Approximate values from a learned model (not simulated directly):

ScCoSe<sub>3</sub>O<sub>8</sub> in P-1, #2 by ML-r2SCANh (remark: without LO-TO splitting) -> highest Γ-point phonon frequency 887 cm^-1
SnV<sub>4</sub>O<sub>12</sub> in C2, #5 by ML-r2SCAN meta-GGA (remark: without LO-TO splitting) -> highest Γ-point phonon frequency 1046 cm^-1
Sc3AlInGa3O16 in P-1, No. 2 by ML-r2SCAN+U (remark: without LO-TO splitting) -> highest Γ-point phonon frequency 983 cm^-1
Y<sub>8</sub>BTe<sub>3</sub>Se<sub>3</sub> in P2<sub>1</sub>2<sub>1</sub>2<sub>1</sub>, #19 by ML-r2SCAN+rVV10 (remark: without LO-TO splitting) -> highest Γ-point phonon frequency 379 cm^-1
Hf<sub>2</sub>FeRuSb<sub>2</sub> in C2, #5 by ML-r2SCAN meta-GGA (remark: without LO-TO splitting) -> highest Γ-point phonon frequency 257 cm^-1
BiMnO<sub>3</sub> (bismuth manganite) in R3, #146 by ML-r2SCAN+U (remark: without LO-TO splitting) -> highest Γ-point phonon frequency 564 cm^-1
ZrAg<sub>8</sub>Te<sub>3</sub>Se<sub>3</sub> in P2<sub>1</sub>/c, #14 by ML-r2SCAN+rVV10 (remark: without LO-TO splitting) -> highest Γ-point phonon frequency 212 cm^-1
Ag<sub>8</sub>Ga<sub>7</sub>SbSe<sub>8</sub>S<sub>8</sub> in P-1, #2 by ML-r2SCAN meta-GGA (remark: without LO-TO splitting) -> highest Γ-point phonon frequency 346 cm^-1
Pr<sub>3</sub>LiO<sub>6</sub> in Amm2, #38 by ML-r2SCAN+U (remark: without LO-TO splitting) -> highest Γ-point phonon frequency 776 cm^-1
In2MoO6 in P21/c by ML-r2SCAN meta-GGA (remark: without LO-TO splitting) -> highest Γ-point phonon frequency 833 cm^-1
La<sub>2</sub>Gd<sub>15</sub>Tc<sub>6</sub>RhO<sub>40</sub> in C2/m, #12 by ML-r2SCAN meta-GGA (remark: without LO-TO splitting) -> highest Γ-point phonon frequency 740 cm^-1
HfCo3B in P-62m by ML-r2SCAN meta-GGA (remark: without LO-TO splitting) -> highest Γ-point phonon frequency 615 cm^-1
SnWO4 in Pbcn by ML-r2SCAN+rVV10 (remark: without LO-TO splitting) -> highest Γ-point phonon frequency 951 cm^-1
LiScGeO4 in Pnma by ML-r2SCAN meta-GGA (remark: without LO-TO splitting) -> highest Γ-point phonon frequency 855 cm^-1
NaSrSb in Pnma, #62 by ML-r2SCAN meta-GGA (remark: without LO-TO splitting) -> highest Γ-point phonon frequency 176 cm^-1
KIr(SeO<sub>4</sub>)<sub>2</sub> in P-1, #2 by ML-r2SCAN meta-GGA (remark: without LO-TO splitting) -> highest Γ-point phonon frequency 924 cm^-1